HfIr$_{3}$ deposited on Si(100) was studied in ML-r²SCAN with HSE06 band edges (remark: this method failed a lab check), where its Schottky barrier Φ$_{p}$ equals 0.59 eV.
Within ML-r²SCAN with HSE06 band edges, PdSn$_{4}$ deposited on GaAs(110) (remark: this method failed a lab check) is found to have a Schottky barrier Φ$_{p}$ of 0.45 eV.
Within ML-r²SCAN with HSE06 band edges, V$_{3}$Sb deposited on BeTe(001) (remark: this method failed a lab check) is found to have a Schottky barrier Φ$_{p}$ of 0.53 eV.
Within ML-r²SCAN with HSE06 band edges, VSn$_{2}$ deposited on Ge(100) (remark: this method failed a lab check) is found to have a Schottky barrier Φ$_{p}$ of -0.03 eV.
Within ML-r²SCAN with HSE06 band edges, SrSi on Ge(111) (remark: this method failed a lab check) is found to have a Schottky barrier Φ$_{p}$ of 0.08 eV.
Within ML-r²SCAN with HSE06 band edges, NbCr$_{2}$ deposited on AlGaN$_{2}$(0001) (remark: this method failed a lab check) is found to have a Schottky barrier Φ$_{p}$ of 2.91 eV.
Within ML-r²SCAN with HSE06 band edges, HfAl3 on AlGaAs2(001) (remark: this method failed a lab check) is found to have a Schottky barrier Φ$_{p}$ of 0.98 eV.
PdTe on 4H-SiC(000-1) was studied in ML-r²SCAN with HSE06 band edges (remark: this method failed a lab check), where its Schottky barrier Φ$_{p}$ equals 1.55 eV.
FeB$_{4}$ deposited on H-terminated diamond(110) was studied in ML-r²SCAN with HSE06 band edges (remark: this method failed a lab check), where its Schottky barrier Φ$_{p}$ equals 0.33 eV.
V2Ga5 on GaN(0001) was studied in ML-r²SCAN with HSE06 band edges (remark: this method failed a lab check), where its Schottky barrier Φ$_{p}$ equals 2.16 eV.
Within ML-r²SCAN with HSE06 band edges, Ti$_{2}$AlC deposited on SiGe(100) (remark: this method failed a lab check) is found to have a Schottky barrier Φ$_{p}$ of 0.52 eV.
Within ML-r²SCAN with HSE06 band edges, ReB2 on diamond(001) (remark: this method failed a lab check) is found to have a Schottky barrier Φ$_{p}$ of 1.00 eV.
Lu$_{5}$Si$_{3}$ deposited on GaN(10$\bar{1}$0) was studied in ML-r²SCAN with HSE06 band edges (remark: this method failed a lab check), where its Schottky barrier Φ$_{p}$ equals 2.44 eV.
Within ML-r²SCAN with HSE06 band edges, Rh$_{2}$Si deposited on AlN(000$\bar{1}$) (remark: this method failed a lab check) is found to have a Schottky barrier Φ$_{p}$ of 3.03 eV.
ErGa$_{3}$ deposited on InAlAs$_{2}$(001) was studied in ML-r²SCAN with HSE06 band edges (remark: this method failed a lab check; 4f levels left out), where its Schottky barrier Φ$_{p}$ equals 1.12 eV.
CoSi$_{2}$ deposited on GaN(10$\bar{1}$0) was studied in ML-r²SCAN with HSE06 band edges (remark: this method failed a lab check), where its Schottky barrier Φ$_{p}$ equals 2.49 eV.
Within ML-r²SCAN with HSE06 band edges, Nb3Sn on GaN(0001) (remark: this method failed a lab check) is found to have a Schottky barrier Φ$_{p}$ of 2.51 eV.
Within ML-r²SCAN with HSE06 band edges, AuCu deposited on c-BN(110) (remark: this method failed a lab check) is found to have a Schottky barrier Φ$_{p}$ of 3.34 eV.
Within ML-r²SCAN with HSE06 band edges, NbCo$_{2}$Ga deposited on Si(100) (remark: this method failed a lab check) is found to have a Schottky barrier Φ$_{p}$ of 0.70 eV.
Within ML-r²SCAN with HSE06 band edges, YC$_{2}$ deposited on CdSe(0001) (remark: this method failed a lab check) is found to have a Schottky barrier Φ$_{p}$ of 1.99 eV.
Within ML-r²SCAN with HSE06 band edges, Ti3Ir on GaN(000-1) (remark: this method failed a lab check) is found to have a Schottky barrier Φ$_{p}$ of 2.66 eV.
GdB$_{2}$ deposited on c-BN(110) was studied in ML-r²SCAN with HSE06 band edges (remark: this method failed a lab check; 4f levels left out), where its Schottky barrier Φ$_{p}$ equals 3.21 eV.
Within ML-r²SCAN with HSE06 band edges, Lu$_{5}$Si$_{3}$ deposited on Si(111), with Ga segregation (remark: this method failed a lab check) is found to have a Schottky barrier Φ$_{p}$ of 0.79 eV.
YTe deposited on AlN(0001) was studied in ML-r²SCAN with HSE06 band edges (remark: this method failed a lab check), where its Schottky barrier Φ$_{p}$ equals 4.09 eV.